{"formula": "Y₂Mn₄Al₄Co₂Si", "sg": "I4₁22", "xc": "ML-DFT (r2SCAN)", "predicted energy gap [eV]": 0.00}
{"formula": "YF₃", "sg": "Pmmn", "xc": "ML-DFT (r2SCAN)", "remark": "without LO-TO splitting", "maximum zone-center phonon frequency (no LO-TO splitting) [cm^-1]": 471}
{"formula": "MgSeO4·H2O", "sg": "C2/c", "case": "Li on Mg's site", "xc": "ML-DD-RSH-CAM", "remark": "further charges may be stable", "acceptor level (0/-) above Ev [eV]": 3.02}
{"formula": "C6H17Ag2Br3O5S2", "sg": "P21", "xc": "ML-r²SCAN+rVV10", "predicted energy gap [eV]": 3.21}